Q: What does ML-r2SCAN give for NpPSe4 (I4_1/acd, tetragonal)?
A: The vibrational free energy at 100 K is 23.6 meV atom⁻¹.

Task: estimate the ML-r2SCAN+rVV10 result for Lu(OH)2I (P2_1/m, monoclinic).
Answer: predicted lowest direct bandgap 3.17 eV